Properties predicted by machine learning for possibly hypothetical materials (not first-principles results)

## tetragonal TaNi2Ir (space group P4/mmm)
ML-r2SCAN results
elastic stiffness constant C11: 407 GPa